1. AgCsI6RbY [P21], interstitial I (I_{i}) diffusion, ion charge: -1, path: the easiest: ML-HSE06 on a learned potential's paths E_mig 0.3 eV
2. C2EuNiO6 [P-4], V_{O}⁰, O-rich: ML-r2SCAN meta-GGA formation energy E_f 4.2 eV